Surrogate-model predictions

Within estimated r2SCAN+rVV10, NdHg(110)/hexagonal GaN(10-10) (remark: this method failed a lab check: work of separation) is found to have a work of separation per unit area of 2.4 J m⁻².
Within estimated r2SCAN+rVV10, CuPd(110) on YB6(111) (calcium hexaboride structure) (remark: this method has passed no lab check, and failed one on pairs that react) is found to have an interface separation energy of 2.6 J m⁻².
Within estimated r2SCAN+rVV10, Pnma PtGe(001) on R32 Ni3Se2(10-11) is found to have a work of separation per unit area of 1.3 J m⁻².
Within estimated r2SCAN+rVV10, Ge(111)/TlBiS2(0001) is found to have a work of separation per unit area of 0.6 J m⁻².
Within estimated r2SCAN+rVV10, IrO2(100)/TaC(100) is found to have a work of separation per unit area of 3 J m⁻².
Nb3Te(111)/IrSi(010) was studied in estimated r2SCAN+rVV10, where its work of separation per unit area equals 3.8 J m⁻².
Within estimated r2SCAN+rVV10, ZrMo2(100)/Ti2AlC(0001) is found to have a work of separation per unit area of 4.1 J m⁻².
Ir(111)/Sn-terminated CaSnO3(010) (orthorhombic perovskite type) was studied in estimated r2SCAN+rVV10 (remark: this method failed a lab check: a work of adhesion's change between two substrates), where its interface separation energy equals 2 J m⁻².
Within estimated r2SCAN+rVV10, Fm-3m HfB12(110) on Cmcm TiSi2(010) is found to have a work of separation per unit area of 4.3 J m⁻².
Im-3m W(111) on P-3m1 Sm2O2S(0001) was studied in estimated r2SCAN+rVV10 (remark: this method failed a lab check: work of separation), where its work of separation per unit area equals 2.3 J m⁻².
Within estimated r2SCAN+rVV10, P4/nmm LaOCl(001) on Pm-3m KMgF3(100) is found to have a work of separation per unit area of 0.4 J m⁻².
Within estimated r2SCAN+rVV10, Cr2AlC(0001)/Nb(110) is found to have a work of separation per unit area of 5.1 J m⁻².